Surrogate-model predictions

When rhombohedral NdAlO$_3$(10$\bar{1}$4) grown on orthorhombic GdAlO$_3$(100) is calculated with ML-estimated r²SCAN+rVV10, the work of separation is 3.25 J/m².

When orthorhombic TiGe$_2$(010) grown on bcc K(111) is calculated with ML-estimated r²SCAN+rVV10, the work of separation is 1.05 J/m².